Rough figures, taken from calculations and perturbed at random

approximate HSE gives the Mg(Si)–C(O) pair in α-quartz SiO2 in P3221, no. 154 (remark: C_O–Mg_Si(+1) may not be converged) a (+/0) defect level above the top of the valence band of 4.41 eV.
approximate HSE predicts that the V(Zn)–Si(Zn) pair in ZnO has a (+/0) defect level above the top of the valence band of 0.62 eV.
approximate HSE gives Cl on C's site next to interstitial F in 4H-SiC in P63mc a (0/-) defect level above the top of the valence band of 3.28 eV.
approximate HSE gives the F(i)–Sc(Ga) pair in GaN (remark: Sc_Ga–F_i(+1) can rearrange into a lower defect; Sc_Ga–F_i can rearrange into a lower defect; the host may rearrange around Sc_Ga–F_i(+1)) a (+/-) defect level above the top of the valence band of 0.16 eV.
approximate HSE gives the S(O)–Nb(Hf) pair in monoclinic HfO2 in P21/c, no. 14 (remark: Nb_Hf–S_O(+7) may not be converged; a level of Nb_Hf–S_O may be missing) a (7+/5+) defect level above the top of the valence band of 0.67 eV.
approximate HSE predicts that the Pt(Si)–Bi(Si) pair in Si has a (+/0) defect level above the top of the valence band of 0.15 eV.
approximate HSE gives the V(O)–Zn(Al) pair in α-Al2O3 (remark: at or just beyond a band edge in HSE06) a (-/2-) defect level above the top of the valence band of 8.1 eV.
approximate HSE predicts that Zr on Al's site next to a vacancy of N in wurtzite AlN in P63mc has a (3+/2+) defect level above the top of the valence band of 0.65 eV.
approximate HSE gives the F(i)–Mg(Zn) pair in InGaZnO4 in P2/m, no. 10 (alloy in an ordered configuration) (remark: Mg_Zn–F_i(+1) can rearrange into a lower defect; Mg_Zn–F_i can rearrange into a lower defect; the host may rearrange around Mg_Zn–F_i(+1)) a (+/0) defect level above the top of the valence band of 0.64 eV.
approximate HSE gives Al on Zr's site next to interstitial F in monoclinic ZrO2 in P21/c (remark: Al_Zr–F_i(0) can rearrange into a lower defect; Al_Zr–F_i can rearrange into a lower defect) a (0/2-) defect level above the top of the valence band of 2.29 eV.
approximate HSE gives Mg on Ti's site next to interstitial H in anatase TiO2 in I41/amd (remark: the host may rearrange around Mg_Ti–H_i(+1)) a (+/-) defect level above the top of the valence band of 0.76 eV.
approximate HSE gives Si on In's site next to a vacancy of P in zinc-blende InP in F-43m a (2+/+) defect level above the top of the valence band of 0.62 eV.
approximate HSE predicts that the V(N)–V(B) pair in cubic BN has a (2+/+) defect level above the top of the valence band of 0.89 eV.